Estimates for ideal, clean interfaces

At the estimated r²SCAN+rVV10 level, a film of Pm$\bar{3}$m ErMg(111) on P4$_{2}$/mnm IrO$_{2}$(110) shows a work of separation W$_{sep}$ of 5.3 J/m².

According to estimated r²SCAN+rVV10, a film of Amm2 KNbO$_{3}$(100) on Fd$\bar{3}$m Si(110) has a work of separation W$_{sep}$ of 0.9 J/m².